Machine-learning estimates, not calculations

ML-DFT-HSE06 predicts that Co<sub>i</sub>-Zn<sub>Al</sub> in wurtzite AlN [P6<sub>3</sub>mc, hexagonal] has a binding energy (positive if they attract) (Zn_Al(-1) + Co_i(0) → Zn_Al–Co_i(-1)) of 0.38 eV. surrogate DFT-HSE06 predicts that I on N's site next to S on N's site in wurtzite GaN [P63mc] has a binding energy (positive if they attract) (I_N(+2) + S_N(+1) → I_N–S_N(+3)) of -0.75 eV. ML-DFT-HSE06 gives Na<sub>Ga</sub>-Be<sub>Ga</sub> in beta-Ga<sub>2</sub>O<sub>3</sub> [C2/m, monoclinic] a binding energy (positive if they attract) (Be_Ga(-1) + Na_Ga(-1) → Be_Ga–Na_Ga(-2)) of 0.35 eV. ML-predicted DFT-HSE06 predicts that Ru<sub>Si</sub>-N<sub>Si</sub> in 4H-SiC has a binding energy (positive if they attract) (Fermi level at the conduction band's bottom) of 0.48 eV. surrogate DFT-HSE06 predicts that N<sub>i</sub>-Sr<sub>Zr</sub> in m-ZrO<sub>2</sub> has a binding energy (positive if they attract) (Sr_Zr(-1) + N_i(+2) → Sr_Zr–N_i(+1)) of 1.79 eV. ML-DFT-HSE06 predicts that Nb on Hf's site next to Ta on Hf's site in monoclinic HfO2 [P21/c] has a binding energy (positive if they attract) (Nb_Hf(-1) + Ta_Hf(0) → Nb_Hf–Ta_Hf(-1)) of 0.14 eV. surrogate DFT-HSE06 gives K on Ge's site next to Zn on Ge's site in diamond-cubic Ge [Fd-3m] a binding energy (positive if they attract) (K_Ge(+1) + Zn_Ge(-2) → K_Ge–Zn_Ge(-1)) of 1.36 eV. surrogate DFT-HSE06 gives Ge on Si's site next to interstitial vanadium (V, which isn't a vacancy) in α-quartz SiO2 [P3221] a binding energy (positive if they attract) (between neutral defects) of 1.18 eV. estimated DFT-HSE06 gives Ta<sub>Zn</sub>-Be<sub>Zn</sub> in sphalerite ZnTe a binding energy (positive if they attract) (Be_Zn(0) + Ta_Zn(0) → Be_Zn–Ta_Zn(0)) of 0.11 eV. estimated DFT-HSE06 predicts that C<sub>i</sub>-Sb<sub>Si</sub> in β-Si<sub>3</sub>N<sub>4</sub> has a binding energy (positive if they attract) (Fermi level at mid-gap) of 0.75 eV. estimated DFT-HSE06 gives Ni<sub>i</sub>-W<sub>Ga</sub> in cubic GaSb a binding energy (positive if they attract) (W_Ga(+1) + Ni_i(0) → W_Ga–Ni_i(+1)) of 0.09 eV. ML-estimated DFT-HSE06 gives H<sub>i</sub>-Li<sub>W</sub> in 2H-WS<sub>2</sub> [P6<sub>3</sub>/mmc, hexagonal] a binding energy (positive if they attract) (Li_W(-1) + H_i(+1) → Li_W–H_i(0)) of 1.65 eV.